compound & space group & functional & Im ε$_{inter}$ at ħω = 1.5 eV \\
\hline
Pd$_{12}$InAl$_{3}$ & P4/mmm & ML-r2SCAN & 26 \\
Al5Cr2Ni2Rh2 & P2/c & ML-r2SCAN & 26 \\
Ca$_{15}$Al$_{21}$Cu$_{10}$Pd$_{14}$ & P4mm & ML-r2SCAN & 19 \\
Ca$_{3}$Rh$_{2}$Ge$_{7}$ & Cmmm & ML-r2SCAN & 22 \\
Ti$_{2}$V$_{3}$Rh & R$\bar{3}$m & ML-r2SCAN & 50 \\
HfTi$_{2}$Zr$_{3}$N$_{6}$ & C2/m & ML-r2SCAN & 4.0 \\
Al$_{2}$NbRu$_{3}$ & P4/mmm & ML-r2SCAN & 13 \\
La$_{5}$NTe$_{4}$ & Cm & ML-r2SCAN & 4.9 \\
ScGaB & Cmcm & ML-r2SCAN & 19 \\
Ca$_{4}$AgMg$_{2}$ & I4/mmm & ML-r2SCAN & 8 \\
Y$_{3}$Mg$_{3}$GeCuZn & P$\bar{6}$ & ML-r2SCAN & 27 \\
Mg6Ta6Ti8Mo9N26 & P1 & ML-r2SCAN & 22 \\
Th$_{2}$ZnN & R$\bar{3}$m & ML-r2SCAN & 30 \\
Eu$_{4}$Mn$_{4}$Ga$_{12}$IrPt$_{3}$ & P2$_{1}$ & ML-r2SCAN+U & 25 \\
Ca$_{2}$Ni$_{3}$IrPt$_{4}$ & I4/mmm & ML-r2SCAN & 31 \\
AsSnIrSe3 & Cmcm & ML-r2SCAN & 14 \\
Ca$_{8}$AgIn$_{2}$ & P4/mmm & ML-r2SCAN & 19 \\
Ba$_{2}$PdIn & R3m & ML-r2SCAN+rVV10 & 15 \\
Ti$_{24}$Pt$_{7}$Rh$_{16}$Au & P4/mmm & ML-r2SCAN & 24 \\
Ba$_{2}$Co$_{3}$CuSb$_{4}$ & P$\bar{4}$m2 & ML-r2SCAN & 14 \\
Sr$_{2}$ZnNiSn$_{6}$ & P$\bar{3}$m1 & ML-r2SCAN & 30 \\
RhIr2Pt2 & C2/m & ML-r2SCAN & 44 \\
CuSb3Ga & C2/m & ML-r2SCAN & 30 \\
SrBi$_{2}$Cu$_{2}$O$_{4}$Se$_{2}$ & I4/mmm & ML-r2SCAN+rVV10 & 1.7 \\
KAg$_{2}$CuCl$_{6}$ & P1 & ML-r2SCAN+rVV10 & 2.4 \\
PdAuSn4 & P4/mmm & ML-r2SCAN & 31 \\
Bi$_{2}$RuSi$_{6}$ & P$\bar{3}$m1 & ML-r2SCAN & 21 \\
Al$_{3}$Ge$_{3}$NiSe$_{2}$ & P$\bar{6}$2m & ML-r2SCAN & 13 \\
Mg2Ga7 & P-31m & ML-r2SCAN & 45 \\
Ba$_{3}$Ga$_{2}$Si$_{3}$ & Cmcm & ML-r2SCAN & 13 \\
CeAg2SnGa & I4mm & ML-r2SCAN & 18 \\
TiCaN$_{2}$ & P4/mmm & ML-r2SCAN & 5.7 \\